Surrogate-model predictions for known or invented materials (not simulated directly):

sodium(110)/zirconia(111) (baddeleyite type) interface / ML-r²SCAN+rVV10 with HSE06 band edges / n-type Schottky barrier height 0.44 eV